These calculated values have been blurred a little, so none is exact

approximate HSE06 run on polar orthorhombic HfO2, Y_Hf substitutional defect and Ti on the Hf sublattice side by side (remark: the host may rearrange around Ti_Hf–Y_Hf(+1)) finished: thermodynamic charge transition level (+1/0) from the valence band = 0.22 eV